MoSi2 (101) (molybdenum disilicide type) with a Rh (001) overlayer
functional: ML-r²SCAN+rVV10
remark: this method failed a lab check
wetting angle θ: 45 °

Mo(110) on ZrO2-ended BaZrO3(001) (cubic perovskite structure)
functional: ML-r²SCAN+rVV10
remark: this method failed a lab check
wetting angle θ: 122 °

OsO2 (101) (rutile type) with an Al3Sc (111) overlayer
functional: ML-r²SCAN+rVV10
remark: this method failed a lab check
wetting angle θ: 0 °

MgF2 (101) (rutile type) with a CuZn (110) overlayer
functional: ML-r²SCAN+rVV10
remark: this method failed a lab check
wetting angle θ: 136 °

LaInO3 (100) (orthorhombic perovskite type) with a Cd (0001) overlayer
functional: ML-r²SCAN+rVV10
remark: this method failed a lab check
wetting angle θ: 33 °

Li(110) on TiSi2(111) (C49 structure)
functional: ML-r²SCAN+rVV10
remark: this method failed a lab check
wetting angle θ: 0 °

Au(001) on CuAlO2(01−12) (delafossite structure)
functional: ML-r²SCAN+rVV10
remark: this method failed a lab check
wetting angle θ: 107 °

Bi2O3 (010) (bismite type) with a NiAl (110) overlayer
functional: ML-r²SCAN+rVV10
remark: this method failed a lab check
wetting angle θ: 123 °

LaScO3 (010) (orthorhombic perovskite type) with an Au (111) overlayer
functional: ML-r²SCAN+rVV10
remark: this method failed a lab check
wetting angle θ: 98 °

Mg(0001) on WO3(001) (monoclinic tungsten trioxide structure)
functional: ML-r²SCAN+rVV10
remark: this method failed a lab check
wetting angle θ: 13 °

TaC (001) (rock salt type) with a Sb (0001) overlayer
functional: ML-r²SCAN+rVV10
remark: this method failed a lab check
wetting angle θ: 0 °

Al(111) on Ti-ended Ti2SC(0001) (211 MAX structure)
functional: ML-r²SCAN+rVV10
remark: this method failed a lab check
wetting angle θ: 0 °

TiSi (210) (FeB type) with an Au (111) overlayer
functional: ML-r²SCAN+rVV10
remark: this method failed a lab check
wetting angle θ: 12 °

TiSi2 (111) (C54 structure) with a Mg (0001) overlayer
functional: ML-r²SCAN+rVV10
remark: this method failed a lab check
wetting angle θ: 3 °

Ti-terminated Ti2AlN (0001) (211 MAX type) with an Al (111) overlayer
functional: ML-r²SCAN+rVV10
remark: this method failed a lab check
wetting angle θ: 1 °

V-terminated V2AlC (0001) (211 MAX type) with a Sb (0001) overlayer
functional: ML-r²SCAN+rVV10
remark: this method failed a lab check
wetting angle θ: 1 °

CaMoO4 (112) (scheelite type) with an Ag (001) overlayer
functional: ML-r²SCAN+rVV10
remark: this method failed a lab check
wetting angle θ: 123 °

Al-terminated Nb2AlC (0001) (211 MAX type) with an Ir (001) overlayer
functional: ML-r²SCAN+rVV10
remark: this method failed a lab check
wetting angle θ: 51 °

IrSi (011) (MnP type) with an Ir (111) overlayer
functional: ML-r²SCAN+rVV10
remark: this method failed a lab check
wetting angle θ: 70 °

NiSi (210) (MnP type) with a Sb (0001) overlayer
functional: ML-r²SCAN+rVV10
remark: this method failed a lab check
wetting angle θ: 0 °

NiAl(110) on TiSi-ended Ti5Si3(10−11) (Mn5Si3 structure)
functional: ML-r²SCAN+rVV10
remark: this method failed a lab check
wetting angle θ: 58 °

Al2SiO5 (001) (andalusite type) with a Pb (001) overlayer
functional: ML-r²SCAN+rVV10
remark: this method failed a lab check
wetting angle θ: 89 °

TiSi-terminated Ti5Si3 (10−11) (Mn5Si3 type) with a Bi (0001) overlayer
functional: ML-r²SCAN+rVV10
remark: this method failed a lab check
wetting angle θ: 0 °

Mo(110) on YF3(111) (β-YF3 structure)
functional: ML-r²SCAN+rVV10
remark: this method failed a lab check
wetting angle θ: 138 °

LaAlO3 (10−14) (rhombohedral perovskite type) with an Ir (001) overlayer
functional: ML-r²SCAN+rVV10
remark: this method failed a lab check
wetting angle θ: 121 °

KBr (001) (rock salt type) with a Mo (110) overlayer
functional: ML-r²SCAN+rVV10
remark: this method failed a lab check
wetting angle θ: 150 °

CaMoO4 (001) (scheelite type) with a CoAl (110) overlayer
functional: ML-r²SCAN+rVV10
remark: this method failed a lab check
wetting angle θ: 132 °

HfO2 (210) (polar orthorhombic hafnia structure) with a Re (0001) overlayer
functional: ML-r²SCAN+rVV10
remark: this method failed a lab check
wetting angle θ: 121 °

MgSiN2 (010) (β-NaFeO2 type) with an Al (111) overlayer
functional: ML-r²SCAN+rVV10
remark: this method failed a lab check
wetting angle θ: 38 °

Y2SiO5 (001) (X2 oxyorthosilicate type) with a Rh (111) overlayer
functional: ML-r²SCAN+rVV10
remark: this method failed a lab check
wetting angle θ: 124 °

TaSi2 (10−11) (C40 type) with a CuPd (110) overlayer
functional: ML-r²SCAN+rVV10
remark: this method failed a lab check
wetting angle θ: 23 °

Pb(111) on RuO2(110) (rutile structure)
functional: ML-r²SCAN+rVV10
remark: this method failed a lab check
wetting angle θ: 0 °